Estimated by a model fitted to DFT

compound & method & remark & interfacial work of separation [J m⁻²] \\
\hline
Sr (0001)/hexagonal ZnS (10$\bar{1}$0) interface & ML-predicted r²SCAN+rVV10 & this method failed a lab check: work of separation & 1.29 \\
Cu(111) on Ta-ended TaB2(0001) (aluminium diboride structure) & ML-predicted r²SCAN+rVV10 & this method has passed no lab check, and failed one on pairs that react & 4.39 \\
ZrW$_{2}$ (110)/Pt$_{2}$B (0001) interface & ML-predicted r²SCAN+rVV10 & - & 5.06 \\
Pmn21 TaIrTe4(001) on Cmcm FeAl6(111) & ML-predicted r²SCAN+rVV10 & - & 0.61 \\